Estimates, from a fitted model

compound | ML-estimated Debye temperature [kelvins]
Sr$_{0.0512}$Fe$_{0.9718}$Sb 310
TmSb$_{12}$Ru$_{4}$ 260
Mn$_{2.15}$Ir$_{5}$B$_{1.84}$Nb$_{0.16}$ 310
Ru$_{2}$Ba 160
VTaMoNb 300
Na$_{12}$H$_{11}$N$_{17}$ 350
PtBr 130
YCu$_{2}$Sc$_{2}$Se$_{0.6}$S$_{1.4}$O$_{4}$ 380
Be$_{2}$GeS$_{4}$ 450
Li$_{0.23}$Mg$_{0.77}$ 410
Sr2Al2Sb2OF2 270
NiCdS$_{2}$ 270
In0.15Ga1.85O3 530
Nb$_{0.4}$V$_{0.6}$ 310
Ba0.64Sr0.36Pb3 130
BrCoS 220
SbPt$_{2}$ 200
LaCoSi3 460
ZrFe$_{4}$Ge$_{3}$ 410
Ti$_{2.28}$Rh$_{2}$Sn$_{0.72}$ 360
ScNb 290
Li$_{0.88}$Nb$_{3}$O$_{0.5}$N$_{3.5}$ [P6$_{3}$/mcm, #193] 470
Zr$_{1.23}$Ni$_{2}$Sn$_{1.77}$ 340
KSn4 [I4/mmm] 160
LaV2Ga20 290
HoFeAs 300
Lu$_{4}$Si$_{6}$Sn$_{5}$ 270
Ca$_{4}$Sb$_{3}$ 230
MnAs$_{2}$ 350
VBi$_{6}$Se$_{2}$ 130
As0.4878N0.3252Ti0.034B2 720
Li2Ba2Ni4CeP6 340